Machine-learning estimates, not calculations

Crystal; Functional; Remark; Work of separation [J/m²]
iridium(111) deposited on tantalum hemicarbide (01−11); ML-r²SCAN+rVV10; this method has passed no lab check, and failed one on pairs that react; 5.01
tetragonal niobium arsenide (103) on a rhombohedral RbYS2(0001) substrate; ML-r²SCAN+rVV10; this method failed a lab check: work of separation; 0.32
tantalum nitride (11-20) (P-62m) on a bcc tungsten(100) substrate; ML-r²SCAN+rVV10; -; 4.27
Imma Ca3GeO(121) on P42/mnm SnO2(100); ML-r²SCAN+rVV10; -; 1.94
C2/c Y2GeO5(20-1) on P42/mnm ZnF2(110); ML-r²SCAN+rVV10; -; 1.21
C2/c Pd5B2(100) on P63/mmc NiAs(10-10); ML-r²SCAN+rVV10; -; 2.69
I41/amd Sn(101) on Fm-3m NiSi2(111); ML-r²SCAN+rVV10; -; 1.38
AlB2-type yttrium disilicide (10-10) on a tetragonal tellurium dioxide (100) substrate; ML-r²SCAN+rVV10; this method failed a lab check: work of separation; 0.59
Al3Sc(111) deposited on aluminum fluoride (10−10); ML-r²SCAN+rVV10; this method failed a lab check: a work of adhesion's change between two substrates; 0.83
β′-TaRu(101) on a hexagonal Nb3Te4(10-10) substrate; ML-r²SCAN+rVV10; -; 1.98
titanium disilicide (001) (Fddd) on a monoclinic yttrium orthosilicate (11-1) substrate; ML-r²SCAN+rVV10; this method failed a lab check: work of separation; 1.28
cubic cobalt monosilicide (100) on a half-Heusler TaRuSb(100) substrate; ML-r²SCAN+rVV10; this method failed a lab check: work of separation; 3.01